Surrogate-model predictions for real and hypothetical materials:

Task: estimate the ML-r2SCAN meta-GGA result for trigonal Sn3AgSb2 (P-3m1, No. 164).
Answer: real part ε1 of the complex permittivity for 633 nm light -30